Crystal; Method; Remark; Result
crystalline MoWC2/a-HfO2 gate stack, interfacial oxygen 4.5 nm⁻²; ML-r2SCAN; "a learned potential made the glass; this method failed a lab check"; effective work function 4.55 eV
a-Ba-La-O (cation ratio Ba:La = 60:40); ML-r2SCAN+rVV10; a learned potential made the glass; mass per unit volume 5.65 g/cm³